Estimates, from a fitted model

Columns: ML-estimated atomic volume Ω [Å³/atom]; ML-estimated ΔH_f [eV per atom]
CuUS₄ (copper uranium sulfide) 21 -1.02
Yb₃PuGe₃ (ytterbium plutonium germanide) 24 -0.80
CaUB₂O₇ 12.3 -3.07
U₀.₉₈Sb₂S₀.₀₂ 27 -0.62
U5C24Mo10 11.3 -0.22
Th₂ZnB₁₀ (thorium zinc boride) 10.5 -0.54
UH₄O₄Cl₂ 14.3 -1.72
ThAg₁₂ intermetallic 18.3 -0.06
Ba₂K₂UTe₄O₂ 31 -1.97
Th₀.₇Ca₀.₃Si₂ (thorium calcium silicide) 20 -0.55
Sr₂Ac₂PaBO₉ 15.5 -3.54
USCl 23 -2.08
AgH4USN2Co 12.0 -0.58
UAs₂H₂CO₇ 13.7 -1.75